Predictions of a model fitted to DFT for known or invented materials (not calculations)

ML-r2SCAN+rVV10 with HSE06 band edges gives the HfC(100) (Fm-3m)/HfO2(010) (Pbca) contact (remark: this method failed a lab check) a barrier height Φ_Bn of 2.30 eV.
ML-r2SCAN+rVV10 with HSE06 band edges gives the Cu6Sn5(001) (C2/c)/In2O3(110) (Ia-3) contact (remark: this method failed a lab check) a barrier height Φ_Bn of -0.20 eV.
ML-r2SCAN+rVV10 with HSE06 band edges predicts that the NiSb2(110) (Pnnm)/SiO2(100) (P43212) contact (remark: this method failed a lab check) has a barrier height Φ_Bn of 3.73 eV.
ML-r2SCAN+rVV10 with HSE06 band edges gives the Pd2Si(0001) (P-62m)/ZnO(10-10) (P63mc) contact (remark: this method failed a lab check) a barrier height Φ_Bn of 0.13 eV.
ML-r2SCAN+rVV10 with HSE06 band edges gives the Pt3Ge(112) (I4/mcm)/CaSnO3(100) (Pnma) contact (remark: this method failed a lab check) a barrier height Φ_Bn of 1.17 eV.
ML-r2SCAN+rVV10 with HSE06 band edges predicts that the TiAl3(112) (I4/mmm)/LiTaO3(11-20) (R3c) contact (remark: this method failed a lab check) has a barrier height Φ_Bn of 0.81 eV.
ML-r2SCAN+rVV10 with HSE06 band edges predicts that the Co2Si(100) (Pnma)/CuAlO2(01-12) (R-3m) contact (remark: this method failed a lab check) has a barrier height Φ_Bn of 1.71 eV.
ML-r2SCAN+rVV10 with HSE06 band edges predicts that the Mo2N(001) (I41/amd)/Sr2Sn(001) (Pnma) contact (remark: this method failed a lab check) has a barrier height Φ_Bn of 0.41 eV.
ML-r2SCAN+rVV10 with HSE06 band edges gives the Al(111) (Fm-3m)/Ac2O3(0001) (P-3m1) contact (remark: this method failed a lab check) a barrier height Φ_Bn of 1.38 eV.
ML-r2SCAN+rVV10 with HSE06 band edges predicts that P63/mmc Ti3SiC2(0001) on Pnma MoO3(100) (remark: this method failed a lab check) has a barrier height Φ_Bn of 0.17 eV.
ML-r2SCAN+rVV10 with HSE06 band edges gives the Cr(110) (Im-3m)/K2S(110) (Fm-3m) contact, fit 3 (remark: this method failed a lab check) a barrier height Φ_Bn of 0.19 eV.
ML-r2SCAN+rVV10 with HSE06 band edges gives the ScB2(0001) (P6/mmm)/SrZn2Bi2(0001) (P-3m1) contact (remark: this method failed a lab check) a barrier height Φ_Bn of 0.06 eV.
ML-r2SCAN+rVV10 with HSE06 band edges gives Pnma PtSi(100) on Pm-3m CsAu(110) (remark: this method failed a lab check) a barrier height Φ_Bn of 0.16 eV.
ML-r2SCAN+rVV10 with HSE06 band edges gives the PrMg(110) (Pm-3m)/InNbO4(110) (P2/c) contact (remark: this method failed a lab check; 4f levels left out) a barrier height Φ_Bn of 0.51 eV.
ML-r2SCAN+rVV10 with HSE06 band edges gives the YGa2(10-11) (P6/mmm)/Cu3NbSe4(110) (P-43m) contact (remark: this method failed a lab check) a barrier height Φ_Bn of 0.76 eV.
ML-r2SCAN+rVV10 with HSE06 band edges gives Pm-3m MgAg(110) on Fm-3m PbSe(110) (remark: this method failed a lab check) a barrier height Φ_Bn of -0.36 eV.
ML-r2SCAN+rVV10 with HSE06 band edges gives the VB2(10-11) (P6/mmm)/Si(111) (Fd-3m) contact (remark: this method failed a lab check) a barrier height Φ_Bn of 0.52 eV.
ML-r2SCAN+rVV10 with HSE06 band edges predicts that the CuSe2(010) (Pnnm)/CsS(010) (Immm) contact (remark: this method failed a lab check) has a barrier height Φ_Bn of 2.35 eV.
ML-r2SCAN+rVV10 with HSE06 band edges gives the Co(111) (Fm-3m)/LaVO4(001) (P21/c) contact (remark: this method failed a lab check) a barrier height Φ_Bn of 0.98 eV.
ML-r2SCAN+rVV10 with HSE06 band edges gives the Sr2Nb5O9(001) (P4/mmm)/AlN(10-10) (P63mc) contact (remark: this method failed a lab check) a barrier height Φ_Bn of 2.74 eV.
ML-r2SCAN+rVV10 with HSE06 band edges gives the NiAl(110) (Pm-3m)/SrSnO3(010) (Pnma) contact (remark: this method failed a lab check) a barrier height Φ_Bn of 0.35 eV.
ML-r2SCAN+rVV10 with HSE06 band edges predicts that the CoGa(110) (Pm-3m)/SrSe(100) (Fm-3m) contact (remark: this method failed a lab check) has a barrier height Φ_Bn of 1.00 eV.
ML-r2SCAN+rVV10 with HSE06 band edges gives the TaN(10-10) (P-62m)/Ba3As14(010) (P21/c) contact (remark: this method failed a lab check) a barrier height Φ_Bn of 0.97 eV.
ML-r2SCAN+rVV10 with HSE06 band edges gives the Au(111) (Fm-3m)/BiVO4(11-1) (C2/c) contact (remark: this method failed a lab check) a barrier height Φ_Bn of 1.26 eV.
ML-r2SCAN+rVV10 with HSE06 band edges gives Fm-3m TiC(100) on F-43m CdTe(110) (remark: this method failed a lab check) a barrier height Φ_Bn of 0.62 eV.
ML-r2SCAN+rVV10 with HSE06 band edges predicts that the LaBi(100) (Fm-3m)/RbSmSe2(0001) (R-3m) contact (remark: this method failed a lab check; 4f levels left out) has a barrier height Φ_Bn of 2.52 eV.
ML-r2SCAN+rVV10 with HSE06 band edges predicts that the YSi2(001) (I41/amd)/BaAgP(11-20) (P63/mmc) contact, fit 2 (remark: this method failed a lab check) has a barrier height Φ_Bn of 0.29 eV.
ML-r2SCAN+rVV10 with HSE06 band edges predicts that Pm-3m ErMg(100) on I4/mmm Ba2SnO4(001) (remark: this method failed a lab check; 4f levels left out) has a barrier height Φ_Bn of 0.10 eV.
ML-r2SCAN+rVV10 with HSE06 band edges gives the V2AlC(0001) (P63/mmc)/SiO2(100) (P41212) contact (remark: this method failed a lab check) a barrier height Φ_Bn of 2.59 eV.
ML-r2SCAN+rVV10 with HSE06 band edges gives the Sr(0001) (P63/mmc)/Ta2O5(110) (C2/c) contact (remark: this method failed a lab check) a barrier height Φ_Bn of 0.37 eV.
ML-r2SCAN+rVV10 with HSE06 band edges predicts that the Ti2AlC(0001) (P63/mmc)/Bi2O2Se(101) (I4/mmm) contact (remark: this method failed a lab check) has a barrier height Φ_Bn of -0.59 eV.
ML-r2SCAN+rVV10 with HSE06 band edges gives the Na(110) (Im-3m)/InF3(0001) (R-3c) contact (remark: this method failed a lab check) a barrier height Φ_Bn of -0.08 eV.